* Y₂MgCeO₆ (P2₁/c, #14), (011) facet: ML-r2SCAN γ_surf 1.29 J/m2
* ordered Hf₂Sn₀.₅Si₀.₅ (P4/mcc, #124), (102) facet: ML-r2SCAN γ_surf 2.06 J/m2
* Th3Nb2V5C7 (P3m1), (01-13) surface: ML-r2SCAN γ_surf 1.85 J/m2
* VFeRhPd (P4mm, #99), (112) facet: ML-RPBE γ_surf 1.82 J/m2